crystal; symmetry; method; ⟨ε_2^inter⟩ (800–2500 nm)
Co4Pd; #6; ML-DFT-r2SCAN; 45.3
Al3Mg; #194; ML-DFT-r2SCAN; 90.1